PtVO4Cl (space group Pc) by ML-r2SCAN+U => A_U 2.9
CaYMgNiIr2 (space group P-62m) by ML-r²SCAN => predicted electronic band gap E_g with SOC included 0.00 eV